# Values estimated by a neural network for possibly hypothetical materials (not first-principles results)

ML-r2SCAN with HSE06 band edges run on Hf2Si on GaP(110) (remark: this method failed a lab check) finished: Ec − EF at the interface = 1.06 eV
ML-r2SCAN+U run on Li1 Np1 O6 V1 (P21) finished: average electron effective mass = 5.8 m0
ML-r2SCAN run on SiO2/HfO2 (amorphous, oxide dipole layer with Li/Po = 75/25) (remark: a learned potential made the glass; this method failed a lab check; the HfO2 is largely crystalline) finished: ΔVth = -1.076 V
ML-r2SCAN with HSE06 band edges run on Cd1 Ga1 P1 S1 (R3m), Li_Cd (remark: further charges may be stable) finished: (0/−) acceptor level above the valence band = 0.28 eV
ML-DD-RSH-CAM run on O8 Pt3 Ti1 (Immm), H_i (remark: further charges may be stable) finished: (+/0) donor level above the valence band = 1.91 eV
ML-r2SCAN run on Hf2VCo2 (Immm) finished: shear modulus = 50 GPa
ML-evGW0 run on Al4 As13 Li3 Sb2 (Amm2) finished: predicted band gap = 1.64 eV
ML-r2SCAN run on Ho3CBi (Pm-3m), neutral C vacancy, C-rich finished: formation energy E_f = 1.51 eV